Estimated by a model fitted to DFT

ML-predicted r²SCAN+rVV10 predicts that the hexagonal TiSe(10-10)/cubic Mo3Si(100) interface has a work of separation per unit area of 2.5 J/m².